Predictions of a model fitted to DFT for materials that may not exist (not simulated directly)

We ran ML-HSE on Ce4Y12H5Se3F15 (space group Pm) and found that its estimated band gap is 0.04 eV.